{"formula": "Ga6GeNi5", "sg": "P2/m, No. 10", "xc": "ML-DFT-r2SCAN", "solar absorptance of an opaque sample [%]": 39}